Surrogate-model predictions

At the surrogate r²SCAN+rVV10 level, ThNi2 (10-10) deposited on PdGa (110) shows a work per unit area to separate the interface into two free surfaces of 3.74 J/m2.
According to surrogate r²SCAN+rVV10, Pbcn Mo2C(101) on P-3m1 HfTe2(0001) has a work per unit area to separate the interface into two free surfaces of 1.57 J/m2.
At the surrogate r²SCAN+rVV10 level, VIr3 (110) deposited on YGe (001) shows a work per unit area to separate the interface into two free surfaces of 3.78 J/m2.
At the surrogate r²SCAN+rVV10 level, GdSb (100) deposited on CdTe (110) (remark: this method failed a lab check: work of separation) shows a work per unit area to separate the interface into two free surfaces of 0.76 J/m2.
According to surrogate r²SCAN+rVV10, CoGe (110) deposited on Pt6Si5 (001) has a work per unit area to separate the interface into two free surfaces of 3.54 J/m2.
According to surrogate r²SCAN+rVV10, PdCoO2 (0001) deposited on MgAl2C2 (0001) (remark: this method failed a lab check: work of separation) has a work per unit area to separate the interface into two free surfaces of 3.91 J/m2.
At the surrogate r²SCAN+rVV10 level, PdTe (0001) deposited on Cd2GeAs4 (100) (remark: this method failed a lab check: work of separation) shows a work per unit area to separate the interface into two free surfaces of 1.26 J/m2.
At the surrogate r²SCAN+rVV10 level, Pt2Si3 (0001) deposited on Rb2SnCl6 (111) (remark: this method failed a lab check: work of separation) shows a work per unit area to separate the interface into two free surfaces of 0.45 J/m2.
According to surrogate r²SCAN+rVV10, Ta2AlC (0001) deposited on YPt2 (110) has a work per unit area to separate the interface into two free surfaces of 4.54 J/m2.
At the surrogate r²SCAN+rVV10 level, Cmcm FeAl6(001) on Im-3m Ta(111) shows a work per unit area to separate the interface into two free surfaces of 4.3 J/m2.
According to surrogate r²SCAN+rVV10, HfTe2 (0001) deposited on LuRh2 (111) has a work per unit area to separate the interface into two free surfaces of 1.48 J/m2.
At the surrogate r²SCAN+rVV10 level, tetragonal MoO2 (001) deposited on Ag2BaGeS4 (001) (remark: this method failed a lab check: work of separation) shows a work per unit area to separate the interface into two free surfaces of 0.93 J/m2.
At the surrogate r²SCAN+rVV10 level, Sc3InN (110) deposited on polar orthorhombic ZrO2 (110) (remark: this method failed a lab check: work of separation) shows a work per unit area to separate the interface into two free surfaces of 2.38 J/m2.
At the surrogate r²SCAN+rVV10 level, TiSe2 (0001) deposited on cubic CuI (110) (remark: this method failed a lab check: work of separation) shows a work per unit area to separate the interface into two free surfaces of 0.2 J/m2.
According to surrogate r²SCAN+rVV10, P63/mmc Nb2GaC(0001) on Fm-3m Al(100) has a work per unit area to separate the interface into two free surfaces of 4.08 J/m2.
At the surrogate r²SCAN+rVV10 level, Co2MnGa (110) deposited on Y2BiO2 (103) shows a work per unit area to separate the interface into two free surfaces of 1.82 J/m2.
According to surrogate r²SCAN+rVV10, ThSe2 (100) deposited on KCl (100) has a work per unit area to separate the interface into two free surfaces of 0.17 J/m2.
At the surrogate r²SCAN+rVV10 level, NbAs (001) deposited on RuIn3 (101) (remark: this method failed a lab check: work of separation) shows a work per unit area to separate the interface into two free surfaces of 3.27 J/m2.
According to surrogate r²SCAN+rVV10, Im-3m Mo(111) on P63/mcm Hf5Si3(0001) has a work per unit area to separate the interface into two free surfaces of 5.27 J/m2.
At the surrogate r²SCAN+rVV10 level, Ta2Si (112) deposited on PrB6 (111) shows a work per unit area to separate the interface into two free surfaces of 3.27 J/m2.
At the surrogate r²SCAN+rVV10 level, RuAl (110) deposited on CdF2 (110) (remark: this method failed a lab check: work of separation) shows a work per unit area to separate the interface into two free surfaces of 1.47 J/m2.
At the surrogate r²SCAN+rVV10 level, R-3m Y2C(0001) on Cmce KO(110) (remark: this method failed a lab check: work of separation) shows a work per unit area to separate the interface into two free surfaces of 2.35 J/m2.
According to surrogate r²SCAN+rVV10, Pd3S (110) deposited on CdTe (110) (remark: this method failed a lab check: work of separation) has a work per unit area to separate the interface into two free surfaces of 1.66 J/m2.
According to surrogate r²SCAN+rVV10, Pt (111) deposited on Nb3Ge (100) has a work per unit area to separate the interface into two free surfaces of 5.3 J/m2.
At the surrogate r²SCAN+rVV10 level, rhombohedral MoS2 (0001) deposited on Sc2O2S (0001) shows a work per unit area to separate the interface into two free surfaces of 0.3 J/m2.
According to surrogate r²SCAN+rVV10, the Cu (001)/Ti-terminated Mn5Si3-type Ti5Si3 (10−11) interface (remark: this method has passed no lab check, and failed one on pairs that react) has a reversible work per unit area to separate the interface into two free surfaces of 3.3 J/m2.
According to surrogate r²SCAN+rVV10, ZrRh3 (110) deposited on hexagonal YSi2 (10-10) has a work per unit area to separate the interface into two free surfaces of 4.56 J/m2.
According to surrogate r²SCAN+rVV10, Co2Si (100) deposited on TaC (100) has a work per unit area to separate the interface into two free surfaces of 4.35 J/m2.
According to surrogate r²SCAN+rVV10, NiB (111) deposited on body-centered cubic W (110) has a work per unit area to separate the interface into two free surfaces of 4.84 J/m2.
At the surrogate r²SCAN+rVV10 level, Pb (111) deposited on MoSi2 (110) shows a work per unit area to separate the interface into two free surfaces of 1.56 J/m2.
According to surrogate r²SCAN+rVV10, SrSn (111) deposited on SrTe (100) (remark: this method failed a lab check: work of separation) has a work per unit area to separate the interface into two free surfaces of 0.45 J/m2.
According to surrogate r²SCAN+rVV10, Fm-3m Co2MnSi(111) on I4/mmm In(001) has a work per unit area to separate the interface into two free surfaces of 2.75 J/m2.